compound; symmetry; system; method; remark; result
rhombohedral MgAl4As4Se (11-26); R3m; -; ML-r²SCAN+rVV10; -; surface energy 1.05 J m-2
hexagonal NaPt5 (11-20); P6/mmm; -; ML-DFT-r2SCAN; -; WF 4.84 eV
Ru2VO6; P-421m; (102) surface; ML-DFT-r2SCAN; -; WF 5.66 eV
tetragonal AgCd2AlTe4; P4/mmm; -; ML-r²SCAN and r²SCAN+rVV10; -; total (electronic + ionic) dielectric constant 13.5
LaAlO3/LaY0.5Al0.5O3 heterojunction, (001) orientation, at the in-plane lattice constant of NdGaO3; -; -; an ML model of a dielectric-dependent hybrid + SOC; this method failed a lab check; valence band offset (LaAlO3 relative to LaAl0.5Y0.5O3) 0.06 eV
antiperovskite Ti3InN(100) deposited on cubic CaSe(100); -; -; ML-r²SCAN+rVV10; this method failed a lab check; W_sep 1.04 J m-2
tetragonal Ag4Bi3BSe8; I4/mmm; -; ML-r²SCAN+rVV10; -; shear modulus G 20.1 GPa
amorphous Si0.55Ta0.45OxNy (N/(N+O) = 0.24); -; -; an ML model of a learned potential; -; density 4.78 g/cc
rhombohedral Lu2CuFeO5; R3m; -; ML-HSE06, on the structure from r²SCAN+U; -; electronic contribution to the relative permittivity at the HSE06 level 4.49
cubic Cs2LiYF6; Fm-3m; -; ML-DD-r²SCANH with spin-orbit coupling; -; predicted electronic band gap 11.26 eV
monoclinic cadmium diarsenide (100); P21/c; -; an ML model of the study of adsorption in HSE06 (starting from r²SCAN+rVV10's structures); -; E_ads of CO (HSE06) -0.08 eV
tetragonal Ti5Mn3CoSi2O18; I-4; -; ML-r²SCAN+U; -; bulk modulus B_0 172 GPa
amorphous Ga17Ge16S34Sb26Se7; -; -; an ML model of a learned potential; -; density 4.51 g/cc
tetragonal aluminum; I4/mmm; migration of the aluminum vacancy, path: the easiest; ML-r²SCAN on a learned potential's paths; -; migration energy ΔE_m 0.61 eV
amorphous Nb33P33Ti26Si8 oxide; -; -; ML-r²SCAN+rVV10; a learned potential made the glass; ΔE_f -2.81 eV/atom
Ba0.5Ca0.5Zr0.75Ge0.25O3/Sr0.5Ba0.5TiO3 heterojunction, (001) orientation, at the in-plane lattice constant of BiGa0.75Sc0.25O3; -; -; an ML model of a dielectric-dependent hybrid + SOC; this method failed a lab check; conduction band offset (Ba0.5Sr0.5TiO3 relative to Ba0.5Ca0.5Zr0.75Ge0.25O3) -1.85 eV
tetragonal Co4CuPd3O8; P4/mmm; one cobalt and one palladium atom with their lattice sites swapped, charge: 0; ML-r²SCAN+U; -; swap energy ΔE_swap for two nearby atoms 0.72 eV
hexagonal WN(10-10) on hexagonal SrAgP(10-12); -; -; ML-r²SCAN+rVV10 with HSE06 band edges; this method failed a lab check; electron Schottky barrier 0.94 eV
Ga0.4375In0.5625As/In0.25Al0.75As0.5625Sb0.4375 heterojunction, (001) orientation, at the in-plane lattice constant of In0.9375Al0.0625As; -; -; ML-HSE06 + SOC; this method failed a lab check; valence band offset (In0.5625Ga0.4375As relative to In0.25Al0.75As0.5625Sb0.4375) 0.08 eV
orthorhombic YSe2O5; Pbcn; -; ML-DFT-r2SCAN; -; formation enthalpy -1.76 eV/atom
amorphous Ga0.65W0.18Zn0.17O1.685; -; -; ML-r²SCAN+rVV10; a learned potential made the glass; ΔE_f -1.99 eV/atom
amorphous As39Ta33Al22Sc6 oxide; -; -; an ML model of a learned potential; -; density 4.71 g/cc
TiNbAl2Ge2; Amm2; -; ML-DFT-r2SCAN; -; shear modulus G 89 GPa
RhSi4P4; P1; (-111) surface; ML-DFT-r2SCAN; -; WF 4.93 eV